a TiAl(101)/CaF2(111) stack was studied in ML-r²SCAN+rVV10 with HSE06 band edges, where its barrier height Φ_Bn equals 2.81 eV.
a TiAl(101)/Ca-terminated CaTiO3(010) stack was studied in ML-r²SCAN+rVV10 with HSE06 band edges, where its barrier height Φ_Bn equals 0.21 eV.
Ga(010) on Hf-ended SrHfO3(101) (orthorhombic perovskite structure) was studied in ML-r²SCAN+rVV10 with HSE06 band edges, where its barrier height Φ_Bn equals 2.44 eV.
Cd(0001) on LaAlO3(11−20) (rhombohedral perovskite structure) was studied in ML-r²SCAN+rVV10 with HSE06 band edges, where its barrier height Φ_Bn equals 1.25 eV.
a Co(0001)/bixbyite-type In2O3(110) stack was studied in ML-r²SCAN+rVV10 with HSE06 band edges, where its barrier height Φ_Bn equals -0.25 eV.
an Al(001)/NaTaO3(120) stack was studied in ML-r²SCAN+rVV10 with HSE06 band edges, where its barrier height Φ_Bn equals -0.17 eV.
Within ML-r²SCAN+rVV10 with HSE06 band edges, a Ti(0001)/Y2Si2O7(111) stack is found to have a barrier height Φ_Bn of 1.65 eV.
Within ML-r²SCAN+rVV10 with HSE06 band edges, a Ru(0001)/BaSO4(100) stack is found to have a barrier height Φ_Bn of 3.30 eV.
Within ML-r²SCAN+rVV10 with HSE06 band edges, Ta(110) on Si-ended La2SiO5(010) (X1 oxyorthosilicate structure) is found to have a barrier height Φ_Bn of 1.71 eV.
Within ML-r²SCAN+rVV10 with HSE06 band edges, Bi(0001) on Sr-ended SrHfO3(101) (orthorhombic perovskite structure) is found to have a barrier height Φ_Bn of 3.53 eV.
Within ML-r²SCAN+rVV10 with HSE06 band edges, a Pt(111)/BaF2(110) stack is found to have a barrier height Φ_Bn of 5.12 eV.
Within ML-r²SCAN+rVV10 with HSE06 band edges, a Cu(111)/bixbyite-type In2O3(110) stack is found to have a barrier height Φ_Bn of 0.00 eV.
a Pt(111)/K-terminated KMgF3(001) stack was studied in ML-r²SCAN+rVV10 with HSE06 band edges, where its barrier height Φ_Bn equals 6.27 eV.
Within ML-r²SCAN+rVV10 with HSE06 band edges, Ir(001) on GaN(10−10) (wurtzite structure) is found to have a barrier height Φ_Bn of 1.65 eV.
Within ML-r²SCAN+rVV10 with HSE06 band edges, Pt(111) on YAlO3(010) (orthorhombic perovskite structure) is found to have a barrier height Φ_Bn of 4.62 eV.
Within ML-r²SCAN+rVV10 with HSE06 band edges, an AgMg(110)/LaGaO3(100) stack is found to have a barrier height Φ_Bn of 1.55 eV.
a Mo(110)/ZnF2(110) stack was studied in ML-r²SCAN+rVV10 with HSE06 band edges, where its barrier height Φ_Bn equals 1.56 eV.
a TiN(001)/SnO2(100) stack was studied in ML-r²SCAN+rVV10 with HSE06 band edges, where its barrier height Φ_Bn equals -0.66 eV.
Ni(001) on CaTiO3(001) (orthorhombic perovskite structure) was studied in ML-r²SCAN+rVV10 with HSE06 band edges, where its barrier height Φ_Bn equals 0.29 eV.
an Au(111)/Li3PO4(110) stack was studied in ML-r²SCAN+rVV10 with HSE06 band edges, where its barrier height Φ_Bn equals 5.44 eV.
Within ML-r²SCAN+rVV10 with HSE06 band edges, a Ti(0001)/Si-terminated La2SiO5(010) stack is found to have a barrier height Φ_Bn of 1.50 eV.
Within ML-r²SCAN+rVV10 with HSE06 band edges, a Cu(001)/LaInO3(010) stack is found to have a barrier height Φ_Bn of 2.00 eV.
Nb(110) on GaPO4(01−12) (berlinite structure) was studied in ML-r²SCAN+rVV10 with HSE06 band edges, where its barrier height Φ_Bn equals 2.28 eV.
Mo(110) on Hf-ended SrHfO3(010) (orthorhombic perovskite structure) was studied in ML-r²SCAN+rVV10 with HSE06 band edges, where its barrier height Φ_Bn equals 1.94 eV.